# Estimates from a network trained on simulations for real and hypothetical materials (not first-principles results)

melt-quenched amorphous Ge–Te–Se (17 at.% Ge, 12 at.% Te and 71 at.% Se) was studied in ML-r2SCAN+rVV10 (remark: a learned potential made the glass), where its mass density equals 4.41 g cm⁻³.
Within ML-r2SCAN meta-GGA, gallium aluminum telluride (Ga2AlTe3) in C2/m is found to have an ε_elec from r2SCAN of 7.75.
Within ML-HSE06 hybrid DFT, Zn on Te's site in MgZnTe2 in P-4m2 (remark: further charges may be stable) is found to have an E(+/0) - E_VBM of 1.28 eV.
Within ML-HSE06 hybrid DFT, melt-quenched amorphous Ge–As–Te–Se (13 at.% Ge, 16 at.% As, 26 at.% Te and 45 at.% Se) (remark: a learned potential made the glass) is found to have a predicted energy gap excluding band tails of 1.86 eV.
sodium praseodymium sulfide (Na3PrS3) in Pm-3m was studied in ML-r2SCAN meta-GGA, where its average lattice thermal conductivity κL at room temperature without isotope scattering (Boltzmann transport equation, r2SCAN) equals 3.11 W/mK.
Pm_Ra in radium titanium oxide (RaTi2O5) in Pnma was studied in ML-r2SCAN with HSE06 band edges (remark: further charges may be stable; 4f levels left out), where its E(+/0) - E_VBM equals 4.03 eV.
Within ML-r2SCAN meta-GGA, AuNp(MoO4)2 in P-1 is found to have an electron effective mass of 4.5 m0.
Within ML-r2SCAN+rVV10, melt-quenched amorphous TiBaOx (Ti:Ba = 62:38) (remark: a learned potential made the glass) is found to have an E-modulus of 69 GPa.